Q: What does ML-r2SCAN with hybrid band edges give for an amorphous Hf0.7Ga0.3O1.85/SiGe3 stack (remark: a learned potential made the glass; this method failed a lab check)?
A: The conduction-band offset ΔEc (Hf0.7Ga0.3O1.85 relative to SiGe3) is 1.96 eV.

Task: estimate the ML-r2SCAN with hybrid band edges result for an amorphous Hf0.5Lu0.5O1.27N0.32/4H-SiC stack (remark: a learned potential made the glass; this method failed a lab check).
Answer: conduction-band offset ΔEc (Hf0.5Lu0.5O1.27N0.32 relative to 4H-SiC) 0.22 eV

Task: estimate the ML-r2SCAN with hybrid band edges result for an amorphous Ca0.7La0.3O1.15/4H-SiC stack (remark: a learned potential made the glass; this method failed a lab check).
Answer: conduction-band offset ΔEc (Ca0.7La0.3O1.15 relative to 4H-SiC) -0.49 eV

Task: estimate the ML-r2SCAN with hybrid band edges result for an amorphous La0.6Y0.4O1.5/Si stack (remark: a learned potential made the glass; this method failed a lab check).
Answer: conduction-band offset ΔEc (La0.6Y0.4O1.5 relative to Si) 1.74 eV

Q: What does ML-r2SCAN with hybrid band edges give for an amorphous Y0.8La0.2O1.5/Ge stack (remark: a learned potential made the glass; this method failed a lab check)?
A: The conduction-band offset ΔEc (Y0.8La0.2O1.5 relative to Ge) is 2.53 eV.

Q: What does ML-r2SCAN with hybrid band edges give for amorphous Mg0.9Hf0.1O1.1 on SiGe (remark: a learned potential made the glass; this method failed a lab check)?
A: The conduction-band offset ΔEc (Mg0.9Hf0.1O1.1 relative to SiGe) is 1.88 eV.

Q: What does ML-r2SCAN with hybrid band edges give for an amorphous Sn0.3Ti0.7O2/InGaAs2 stack (remark: a learned potential made the glass; this method failed a lab check)?
A: The conduction-band offset ΔEc (Ti0.7Sn0.3O2 relative to InGaAs2) is 1.39 eV.

Q: What does ML-r2SCAN with hybrid band edges give for an amorphous Si0.9Zn0.1O1.9/InGaSb2 stack (remark: a learned potential made the glass; this method failed a lab check)?
A: The conduction-band offset ΔEc (Si0.9Zn0.1O1.9 relative to InGaSb2) is 4.04 eV.

Q: What does ML-r2SCAN with hybrid band edges give for an amorphous Zr0.6Tm0.4O1.8/4H-SiC stack (remark: a learned potential made the glass; this method failed a lab check; 4f levels left out)?
A: The conduction-band offset ΔEc (Zr0.6Tm0.4O1.8 relative to 4H-SiC) is 0.34 eV.

Q: What does ML-r2SCAN with hybrid band edges give for an amorphous Sc0.9N0.1O1.6/4H-SiC stack (remark: a learned potential made the glass; this method failed a lab check)?
A: The conduction-band offset ΔEc (Sc0.9N0.1O1.6 relative to 4H-SiC) is 0.52 eV.

Task: estimate the ML-r2SCAN with hybrid band edges result for amorphous Nb0.9Al0.1O2.4 on monolayer WSe2 (remark: a learned potential made the glass; this method failed a lab check).
Answer: conduction-band offset ΔEc (Nb0.9Al0.1O2.4 relative to WSe2) -0.45 eV

Q: What does ML-r2SCAN with hybrid band edges give for an amorphous Ga0.9Ta0.1O1.6/4H-SiC stack (remark: a learned potential made the glass; this method failed a lab check)?
A: The conduction-band offset ΔEc (Ga0.9Ta0.1O1.6 relative to 4H-SiC) is -0.68 eV.